Estimated by a model fitted to DFT

β-Ga2O3 (C2/m), Ca on Ga's site next to interstitial F by ML-estimated hybrid DFT (HSE06) (remark: shallow levels aren't counted) -> donor ionization energy (0/+) 3.71 eV
2H-MoS2 (P63/mmc, #194), (Sr_Mo + Ti_Mo) complex by ML-hybrid DFT (HSE06) (remark: shallow levels aren't counted) -> trap level E_t − E_v (2-/-) 0.78 eV
BN (F-43m), Sr on B's site next to interstitial O by ML-hybrid DFT (HSE06) -> pairing energy (positive if bound) for neutral defects 1.39 eV
ZrO2 (P42/nmc, #137), diffusion of interstitial tin, tetragonal, q=0 by estimated DFT (r2SCAN) -> migration barrier 1.26 eV
α-Al2O3 (R-3c, #167), (Br_O + Cu_i) complex by surrogate hybrid DFT (HSE06) (remark: shallow levels aren't counted) -> trap level E_t − E_v (2-/0) 7.78 eV
HfZrO4 (Pc), Ba on Zr's site next to Si on Zr's site, an ordered alloy by ML-estimated hybrid DFT (HSE06) -> pairing energy (positive if bound) for neutral defects 1.71 eV
YOF (R-3m, #166), diffusion of interstitial titanium, rhombohedral, q=+4 by surrogate hybrid DFT (HSE06) -> migration barrier 1.96 eV
Ir (Fm-3m), Pt migration by the vacancy mechanism, fcc, on Ir's site, paired with a vacancy of Ir by surrogate DFT (r2SCAN) -> migration barrier 2.57 eV
zinc-blende GaAs (F-43m), Ba on Ga's site next to Mg on Ga's site by ML-hybrid DFT (HSE06) -> pairing energy (positive if bound) for neutral defects 0.64 eV
cubic CaF2, (As_F + Se_F) complex by ML-estimated hybrid DFT (HSE06) -> pairing energy (positive if bound) for neutral defects 2.63 eV
β-Si3N4, (Al_Si + Al_Si) complex by ML-hybrid DFT (HSE06) -> pairing energy (positive if bound) for Al_Si^- + Al_Si^0 -> (Al_Si-Al_Si)^- 0.24 eV
HfSiO4 (I41/amd), Lu on Si's site next to Sr on Hf's site by surrogate hybrid DFT (HSE06) (remark: shallow levels aren't counted) -> trap level E_t − E_v (2-/-) 1.62 eV
monoclinic HfO2 (P21/c), Li on Hf's site next to interstitial N by surrogate hybrid DFT (HSE06) (remark: shallow levels aren't counted) -> acceptor ionization energy (-/0) 2.11 eV
cubic InP (F-43m, #216), (C_P + K_In) complex by surrogate hybrid DFT (HSE06) -> pairing energy (positive if bound) for C_P^- + K_In^0 -> (C_P-K_In)^- 0.62 eV
Si2N2O (Cmc21, #36), vacancy-assisted diffusion of substitutional arsenic on nitrogen sites, orthorhombic, q=-1 by estimated DFT (r2SCAN) -> migration barrier 4.45 eV
GeO2 (P3121, #152), vacancy-assisted diffusion of substitutional bromine on oxygen sites, α-quartz, q=-1 by ML-predicted DFT (r2SCAN) -> migration barrier 3.67 eV
Y3Al5O12 (Ia-3d, #230), diffusion of interstitial arsenic, garnet, q=+3 by surrogate hybrid DFT (HSE06) -> migration barrier 1.31 eV
NiSi (Pnma, #62), vacancy-assisted diffusion of substitutional bromine on silicon sites, orthorhombic by ML-estimated DFT (r2SCAN) -> migration barrier 1.56 eV
wurtzite ZnO, (Ag_Zn + La_Zn) complex by estimated hybrid DFT (HSE06) -> pairing energy (positive if bound) for Ag_Zn^- + La_Zn^+ -> (Ag_Zn-La_Zn)^0 0.54 eV
ZnS (F-43m, #216), diffusion of interstitial beryllium, zinc-blende, q=+2 by estimated hybrid DFT (HSE06) -> migration barrier 0.81 eV
2H-WSe2, (Cr_i + Cu_i) complex by ML-predicted hybrid DFT (HSE06) -> pairing energy (positive if bound) for Cr_i^- + Cu_i^0 -> (Cr_i-Cu_i)^- 0.65 eV
zincblende SiGe (F-43m, #216), (Ag_Ge + V_Ge) complex, ordered alloy by ML-estimated hybrid DFT (HSE06) -> pairing energy (positive if bound) for p-type limit, E_F = E_v 1.52 eV
diamond cubic Si, (P_Si + Cu_i) complex by ML-predicted hybrid DFT (HSE06) (remark: shallow levels aren't counted) -> trap level E_t − E_v (+/2+) 0.53 eV
wurtzite AlN (P63mc, #186), (Sn_Al + Ni_i) complex by estimated hybrid DFT (HSE06) -> pairing energy (positive if bound) for Sn_Al^+ + Ni_i^+ -> (Sn_Al-Ni_i)^2+ -0.61 eV
wurtzite GaN (P63mc, #186), (Na_Ga + Sr_Ga) complex by surrogate hybrid DFT (HSE06) -> pairing energy (positive if bound) for neutral defects 1.06 eV
4H-SiC, (Mn_i + Si_i) complex by surrogate hybrid DFT (HSE06) -> pairing energy (positive if bound) for E_F = E_v + E_g/2 1.31 eV
low quartz (SiO2), (Fe_Si + O_i) complex by ML-predicted hybrid DFT (HSE06) -> pairing energy (positive if bound) for E_F = E_v + E_g/2 0.69 eV
cubic Y2O3, (Zr_Y + K_i) complex by ML-estimated hybrid DFT (HSE06) -> pairing energy (positive if bound) for Zr_Y^0 + K_i^+ -> (Zr_Y-K_i)^+ 0.24 eV
α-Ge, (Fe_Ge + S_Ge) complex by surrogate hybrid DFT (HSE06) -> pairing energy (positive if bound) for Fe_Ge^0 + S_Ge^2+ -> (Fe_Ge-S_Ge)^2+ 0.56 eV
diamond (C), (P_C + Na_i) complex by ML-estimated hybrid DFT (HSE06) -> pairing energy (positive if bound) for n-type limit, E_F = E_c 1.75 eV
Sc2O3 (Ia-3, #206), vacancy-assisted diffusion of substitutional yttrium on scandium sites, bixbyite, q=-3 by ML-DFT (r2SCAN) -> migration barrier 2.82 eV
rhombohedral perovskite LaAlO3, (In_Al + Cu_i) complex by estimated hybrid DFT (HSE06) -> pairing energy (positive if bound) for In_Al^0 + Cu_i^+ -> (In_Al-Cu_i)^+ 0.12 eV